Predictions of a model fitted to DFT for materials that may not exist (not simulated directly)

When BaHfN2 (Pmmn) is calculated with ML-DFT-r2SCAN, the vibrational Helmholtz energy A<sub>vib</sub> at 200 K is 34 meV per atom.

When Sr3AsP2 (P-62m) is calculated with ML-DFT-r2SCAN, the vibrational Helmholtz energy A<sub>vib</sub> at 200 K is 4 meV per atom.

We ran ML-r2SCAN+U on cubic LaCu<sub>3</sub>In<sub>4</sub>O<sub>12</sub> (Im-3, #204) and found that its vibrational Helmholtz energy A<sub>vib</sub> at 200 K is 53 meV per atom.

We ran ML-DFT-r2SCAN on orthorhombic Cs<sub>2</sub>K<sub>2</sub>ZrSe<sub>2</sub> (Pnma, #62) and found that its vibrational Helmholtz energy A<sub>vib</sub> at 200 K is -31 meV per atom.

When MgSnSbAs (I212121) is calculated with ML-r2SCAN+rVV10, the vibrational Helmholtz energy A<sub>vib</sub> at 200 K is -1 meV per atom.

We ran ML-r2SCAN+rVV10 on triclinic GaCdInTe<sub>3</sub> (P-1, #2) and found that its vibrational Helmholtz energy A<sub>vib</sub> at 200 K is -25 meV per atom.

We ran ML-r2SCAN+rVV10 on C14H10N2OS (Pc) and found that its vibrational Helmholtz energy A<sub>vib</sub> at 200 K is 195 meV per atom.

When monoclinic C<sub>2</sub>H<sub>3</sub>RbS<sub>3</sub> (P2<sub>1</sub>/c, #14) is calculated with ML-r2SCAN+rVV10, the vibrational Helmholtz energy A<sub>vib</sub> at 200 K is 127 meV per atom.

When PbSbF7 (P-1) is calculated with ML-r2SCAN+rVV10, the vibrational Helmholtz energy A<sub>vib</sub> at 200 K is 32 meV per atom.

When orthorhombic HfMnNiPt<sub>10</sub> (Cmm2, #35) is calculated with ML-DFT-r2SCAN, the vibrational Helmholtz energy A<sub>vib</sub> at 200 K is -5 meV per atom.

When orthorhombic Ba<sub>3</sub>Sr<sub>3</sub>Sc<sub>4</sub>Ir<sub>2</sub>O<sub>18</sub> (P2<sub>1</sub>2<sub>1</sub>2<sub>1</sub>, #19) is calculated with ML-DFT-r2SCAN, the vibrational Helmholtz energy A<sub>vib</sub> at 200 K is 44 meV per atom.

When orthorhombic Ti<sub>3</sub>NbSi<sub>8</sub> (Cmcm, #63) is calculated with ML-DFT-r2SCAN, the vibrational Helmholtz energy A<sub>vib</sub> at 200 K is 44 meV per atom.

When tetragonal VAs<sub>3</sub>P<sub>2</sub> (I4<sub>1</sub>md, #109) is calculated with ML-DFT-r2SCAN, the vibrational Helmholtz energy A<sub>vib</sub> at 200 K is 27 meV per atom.

When triclinic RbHS<sub>2</sub>O<sub>7</sub> (P-1, #2) is calculated with ML-DFT-r2SCAN, the vibrational Helmholtz energy A<sub>vib</sub> at 200 K is 94 meV per atom.

When tetragonal Ti<sub>2</sub>MgN (P4/mmm, #123) is calculated with ML-DFT-r2SCAN, the vibrational Helmholtz energy A<sub>vib</sub> at 200 K is 49 meV per atom.

When orthorhombic Cu<sub>2</sub>Be<sub>2</sub>GeO<sub>5</sub> (Ibam, #72) is calculated with ML-DFT-r2SCAN, the vibrational Helmholtz energy A<sub>vib</sub> at 200 K is 73 meV per atom.

When half-Heusler ZrIrSb is calculated with ML-DFT-r2SCAN, the vibrational Helmholtz energy A<sub>vib</sub> at 200 K is 7 meV per atom.

When Mg3SnSe4 (P4/mmm) is calculated with ML-r2SCAN+rVV10, the vibrational Helmholtz energy A<sub>vib</sub> at 200 K is -3 meV per atom.

When orthorhombic Hf<sub>3</sub>Fe<sub>20</sub>B<sub>6</sub> (Pnna, #52) is calculated with ML-DFT-r2SCAN, the vibrational Helmholtz energy A<sub>vib</sub> at 200 K is 37 meV per atom.

We ran ML-r2SCAN+rVV10 on triclinic La<sub>2</sub>Se<sub>3</sub>O (P1, #1) and found that its vibrational Helmholtz energy A<sub>vib</sub> at 200 K is 1 meV per atom.

We ran ML-DFT-r2SCAN on cubic Mg<sub>2</sub>ZrAg<sub>2</sub>GeSe<sub>7</sub> (Pm-3m, #221) and found that its vibrational Helmholtz energy A<sub>vib</sub> at 200 K is -8 meV per atom.

When orthorhombic CaTi<sub>2</sub>O<sub>5</sub> (Cmcm, #63) is calculated with ML-r2SCAN+U, the vibrational Helmholtz energy A<sub>vib</sub> at 200 K is 60 meV per atom.

When KGaCl4 (Pnma) is calculated with ML-r2SCAN+rVV10, the vibrational Helmholtz energy A<sub>vib</sub> at 200 K is -4 meV per atom.

When monoclinic NiCu<sub>2</sub>GeP<sub>4</sub> (P2<sub>1</sub>, #4) is calculated with ML-r2SCAN+rVV10, the vibrational Helmholtz energy A<sub>vib</sub> at 200 K is 29 meV per atom.

We ran ML-DFT-r2SCAN on trigonal CuAl<sub>2</sub>Si<sub>2</sub>O<sub>8</sub> (P-3, #147) and found that its vibrational Helmholtz energy A<sub>vib</sub> at 200 K is 87 meV per atom.

We ran ML-DFT-r2SCAN on tetragonal AgGa<sub>2</sub>Te<sub>4</sub> (P-42m, #111) and found that its vibrational Helmholtz energy A<sub>vib</sub> at 200 K is -18 meV per atom.

When tetragonal Sm<sub>2</sub>NiO<sub>4</sub> (P4<sub>2</sub>/ncm, #138) is calculated with ML-r2SCAN+U, the vibrational Helmholtz energy A<sub>vib</sub> at 200 K is 42 meV per atom.

We ran ML-DFT-r2SCAN on rhombohedral Mg<sub>2</sub>InVO<sub>6</sub> (R3, #146) and found that its vibrational Helmholtz energy A<sub>vib</sub> at 200 K is 63 meV per atom.

When triclinic Hf<sub>3</sub>TiZn<sub>8</sub>O<sub>16</sub> (P-1, #2) is calculated with ML-DFT-r2SCAN, the vibrational Helmholtz energy A<sub>vib</sub> at 200 K is 48 meV per atom.

When orthorhombic NaF<sub>2</sub> (Pnnm, #58) is calculated with ML-DFT-r2SCAN, the vibrational Helmholtz energy A<sub>vib</sub> at 200 K is 23 meV per atom.

We ran ML-r2SCAN+U on tetragonal Mg<sub>3</sub>ZnO<sub>4</sub> (P4/mmm, #123) and found that its vibrational Helmholtz energy A<sub>vib</sub> at 200 K is 62 meV per atom.

We ran ML-r2SCAN+U on orthorhombic Ca<sub>2</sub>AlFeO<sub>9</sub> (Ibam, #72) and found that its vibrational Helmholtz energy A<sub>vib</sub> at 200 K is 61 meV per atom.